Rough figures, taken from calculations and perturbed at random

{"formula": "monoclinic HfO2", "sg": "P21/c", "case": "Al on Hf's site next to Al on Hf's site", "xc": "approximate HSE06", "association energy for Al_Hf(0) + Al_Hf(0) → Al_Hf–Al_Hf(0) [eV]": 1.76}